Neural-network predictions for possibly hypothetical materials (not simulated directly)

[an ML model of a learned potential] Te–Se glass (53 at.% Te and 47 at.% Se): mass density = 5.18 g cm⁻³
[an ML model of a learned potential] amorphous Si63La20Y17 oxide: mass density = 3.65 g cm⁻³
[an ML model of a learned potential] SiYON glass (27.9 at.% Si, 7.4 at.% Y, 60.1 at.% O and 4.5 at.% N): mass density = 2.88 g cm⁻³
[an ML model of a learned potential] Bi–Ge–Te glass (5 at.% Bi, 33 at.% Ge and 62 at.% Te): mass density = 5.47 g cm⁻³
[an ML model of a learned potential] silicon scandium oxide glass (Sc/(Si+Sc) = 0.46): mass density = 2.87 g cm⁻³
[an ML model of a learned potential] Sb–Se–S glass (36 at.% Sb, 45 at.% Se and 19 at.% S): mass density = 4.82 g cm⁻³
[an ML model of a learned potential] amorphous As46Sb13Ge41: mass density = 5.07 g cm⁻³
[an ML model of a learned potential] Si–As–Se glass (37 at.% Si, 25 at.% As and 38 at.% Se): mass density = 3.49 g cm⁻³
[an ML model of a learned potential] amorphous As72Sr28 oxynitride with 18% N: mass density = 4.15 g cm⁻³
[an ML model of a learned potential] silicon aluminum strontium oxide glass (Al/(Si+Al+Sr) = 0.25, Sr/(Si+Al+Sr) = 0.11): mass density = 2.58 g cm⁻³
[an ML model of a learned potential] amorphous As29Sb14Se57: mass density = 4.56 g cm⁻³
[an ML model of a learned potential] Ga–As–Te–Se glass (8 at.% Ga, 46 at.% As, 28 at.% Te and 18 at.% Se): mass density = 4.94 g cm⁻³
[an ML model of a learned potential] amorphous Sb22Bi21Te49Se8: mass density = 5.88 g cm⁻³
[an ML model of a learned potential] Mg–Ge–As–Se glass (26 at.% Mg, 17 at.% Ge, 36 at.% As and 21 at.% Se): mass density = 4.15 g cm⁻³
[an ML model of a learned potential] amorphous Si78Ta19Ti3 oxide: mass density = 3.13 g cm⁻³
[an ML model of a learned potential] SiSrTaTiON glass (24.1 at.% Si, 5.7 at.% Sr, 3.6 at.% Ta, 2.5 at.% Ti, 56.4 at.% O and 7.7 at.% N): mass density = 3.35 g cm⁻³
[an ML model of a learned potential] tellurium titanium oxide glass (Te0.75Ti0.25O2): mass density = 4.58 g cm⁻³
[an ML model of a learned potential] germanium strontium oxide glass (Sr/(Ge+Sr) = 0.22): mass density = 3.72 g cm⁻³
[an ML model of a learned potential] germanium aluminum lanthanum oxide glass (Al/(Ge+Al+La) = 0.38, La/(Ge+Al+La) = 0.17): mass density = 3.93 g cm⁻³
[an ML model of a learned potential] amorphous As46Si11Te33Se10: mass density = 4.65 g cm⁻³
[an ML model of a learned potential] amorphous Ti32Si4Sb2Se52Te10: mass density = 4.34 g cm⁻³
[an ML model of a learned potential] TaSiYMgON glass (15.4 at.% Ta, 12.6 at.% Si, 5 at.% Y, 2.9 at.% Mg, 44.2 at.% O and 19.9 at.% N): mass density = 5.69 g cm⁻³
[an ML model of a learned potential] amorphous Ge68Al28Sr4 oxynitride with 40% N: mass density = 3.79 g cm⁻³
[an ML model of a learned potential] amorphous Al48Y34Si10Sc8 oxide: mass density = 3.80 g cm⁻³